Neural-network predictions (not calculations):

Formula  Theory  Interface energy [J/m²]
Hf2Ga3 on Si(001), with Pd segregation  ML-r2SCAN  0.59